Learned estimates of DFT results for possibly hypothetical materials (not calculations).

formula  theory  remark  electron barrier [eV]
Cmcm YGe (001) on top of R-3m Bi2Te2Se (0001)  ML-r2SCAN+rVV10 with HSE06 band edges  this method failed a lab check  -0.85
P6_3/mmc Os (0001) on top of P2_1/c Ca3WO6 (10-1), fit 2  ML-r2SCAN+rVV10 with HSE06 band edges  this method failed a lab check  1.10
P-31m Ta2N (10-10) on top of R-3m GeSb2Te4 (0001)  ML-r2SCAN+rVV10 with HSE06 band edges  this method failed a lab check  0.00
P6/mmm TaB2 (0001) on top of R-3m RbTmS2 (10-14)  ML-r2SCAN+rVV10 with HSE06 band edges  this method failed a lab check; 4f levels left out  0.55